A fitted model's guesses (not simulated directly).

ML-r2SCAN gives triclinic Y3Ga2Si2Ge4Ir2Rh2 (P-1) an imaginary part of the interband dielectric function at 2 eV of 18.1.